Crystal, Space group, Functional, Mean electron effective mass [m_e]
Te10H22Cl2N2O4, P-1, ML-r2SCAN+rVV10, 0.78
Rb2ScCrO4 (rubidium scandium chromium oxide), P2/m, ML-r2SCAN+U, 1.45
Pb(SH)Cl, P63mc, ML-r2SCAN+rVV10, 0.47
ordered In0.5Al0.5F2, R-3m, ML-r²SCAN, 0.67